Surrogate-model predictions

Crystal & Functional & Work of separation (WoS) [J/m2] \\
\hline
ThTe(100) on V$_2$GaC(0001) & ML-r2SCAN+rVV10 & 3.7 \\
LiF(100) on LiZnP(110) & ML-r2SCAN+rVV10 & 0.4 \\